Machine-learning estimates, not calculations

At the ML-predicted r²SCAN+rVV10 level, P-4m2 Ga2AsP(001) [zincblende (100)] on Fm-3m LiCl(100) shows an ideal work of separation of 0.22 J/m^2.
According to ML-predicted r²SCAN+rVV10, the C2/c Li₃TaO₄ (001)/I-42m Cu₂ZnSiTe₄ (001) interface has an ideal work of separation of 0.68 J/m^2.
According to ML-predicted r²SCAN+rVV10, the I-42m V₃S (110)/Im-3m Nb (110) interface has an ideal work of separation of 3.89 J/m^2.
According to ML-predicted r²SCAN+rVV10, the P6₃/mmc Ru (10-11)/Ima2 Ca₂Al₂O₅ (110) interface (remark: this method failed a lab check: work of separation) has an ideal work of separation of 1.54 J/m^2.
According to ML-predicted r²SCAN+rVV10, the F-43m BeTe (110)/I4/mmm Dy₂O₂Te (103) interface has an ideal work of separation of 0.6 J/m^2.
At the ML-predicted r²SCAN+rVV10 level, Fm-3m ZrO2(111) on P-3m1 CaCd2P2(0001) shows an ideal work of separation of 0.72 J/m^2.
According to ML-predicted r²SCAN+rVV10, the Pm-3m SrHg (110)/Cmc2₁ Bi₂SiO₅ (110) interface (remark: this method failed a lab check: work of separation) has an ideal work of separation of 2.04 J/m^2.
According to ML-predicted r²SCAN+rVV10, Fd-3m ZrW2(111) on I4/mcm Hf2Si(001) has an ideal work of separation of 4.94 J/m^2.
According to ML-predicted r²SCAN+rVV10, the Im-3m W (110)/F-43m TiPtGe (100) interface (remark: this method failed a lab check: work of separation) has an ideal work of separation of 3.92 J/m^2.
According to ML-predicted r²SCAN+rVV10, Pm-3m LaPd3(111) on Pm-3m SrMg(100) has an ideal work of separation of 2.03 J/m^2.
According to ML-predicted r²SCAN+rVV10, the Pm-3m ErMg (110)/Fm-3m NdTe (100) interface has an ideal work of separation of 1.38 J/m^2.
At the ML-predicted r²SCAN+rVV10 level, the Pm-3m SrHg (100)/Im-3m W (110) interface shows an ideal work of separation of 2.47 J/m^2.